Note: every value here is a machine-learned estimate of the named method's result; none was calculated or measured. Some random noise has been added.

The short answer is that the ML-r2SCAN relaxed work of separation (cost per unit area of detaching the film, with the impurity on the more favourable face) for a layer of Sn(100) on a substrate of YF3(010) (β-YF3 structure) with O at a dose of 9.9e14 cm^-2 sandwiched between them (remark: not checked against measurements) is 0.3 J/m².
The interstitial trapping energy for one Mo atom in an interstitial position attached to a vacant site bordered by two Be in substitutional positions in germanium (remark: all defects neutral), according to ML-HSE06, is 2.7 eV.
Estimated relaxed work of separation (impurity left on the energetically preferred surface) for rhombohedral perovskite-type LaAlO3(11-20) covered first with 13.6 H atoms per square nanometre and then with V(110) (remark: this method failed a lab check: a work of adhesion's change between two substrates) (ML-r2SCAN+rVV10): about 1.36 J/m2.
The ML-r2SCAN value of the best-site segregation energy (interface minus semiconductor interior) for the As_Si substitutional defect at the junction of GdSi2 and Si(110) (remark: an idealized interface) is about -1.49 eV.
ML-HSE06 puts the pairing energy (isolated neutral defects minus neutral pair, positive if bound) for an added Zn atom on top of the layer as a nearest neighbour of substitutional vanadium on the Mo site in monolayer MoS2 at about 1.9 eV.
With exchange and correlation described by ML-r2SCAN, the interfacial segregation energy (energy at the preferred interface site, taking the semiconductor interior as zero) for an extra B atom between lattice sites at an interface site in the Ni2Si/Ge(110) stack (remark: an idealized interface) is about -2.9 eV.
Note on a complex of one Ag atom in an interstitial position and Sc on a host lattice site at nearest-neighbour separation in Si (Fd-3m): binding energy (energy released when two neutral defects form a neutral pair) with ML-HSE06 is about 3.0 eV.
Using ML-HSE06, we find that the neutral-state binding energy for a pair of adjacent defects in GaAs comprising an interstitial Li atom and an extra Cr atom between lattice sites is 0.69 eV.
In this work, the stepwise interstitial binding energy for interstitial Cu bound to the SnV complex in germanium (remark: all defects neutral) at the ML-HSE06 level is 2.9 eV.
At the ML-r2SCAN level, the bulk-to-interface transfer energy (dopant energy at the best interface site minus that in the semiconductor) for the S_i defect in the interfacial region of amorphous Lu0.8Ti0.2O1.6/Si(001) (remark: an idealized interface; a learned potential made the glass) is -1.5 eV.
The ML-HSE06 functional places the neutral binding energy (referenced to the two isolated neutral defects, positive if pairing is favoured) for a single Cl interstitial and one Ni atom in an interstitial position in adjacent positions in the GaAs lattice at 0.7 eV.
Note on interstitial Au paired with Cd on the In sublattice at nearest-neighbour distance in crystalline InGaZnO4, with Ga and Zn ordered in rows: neutral-pair binding energy (positive when the pair is more stable than its separate neutral parts) with ML-HSE06 is 1.7 eV.
For ZrO2(001) (tetragonal zirconia structure) covered first with 3.9 F atoms per square nanometre and then with Ni(111) (remark: not checked against measurements), ML-r2SCAN gives the relaxed film-substrate work of separation as about 1.5 J/m².
ML-HSE06 predicts the neutral-pair binding energy (positive when the pair is more stable than its separate neutral parts) for a defect pair in monolayer MoTe2 with the Bi-on-Mo substitution next to Hf substituting for Te to be about 1.21 eV.
With the ML-HSE06 functional, the defect-pair binding energy (all species neutral, positive for attraction) for an extra Na atom between lattice sites next to an extra B atom between lattice sites in rutile SnO2 works out to about 0.5 eV.
Question: For the Cd(0001)-on-FeSi-type CoSi(110) interface carrying F impurities at 8.6e14 cm⁻² (remark: this method has passed no lab check, and failed one on pairs that react), what is the relaxed film-substrate work of separation in ML-r2SCAN+rVV10? Answer: about 0.6 J/m².
Entry for an interstitial H atom and a single Cl interstitial on neighbouring sites in orthorhombic Si2N2O (remark: all defects neutral): ML-HSE06 defect-defect binding energy = 3.99 eV.
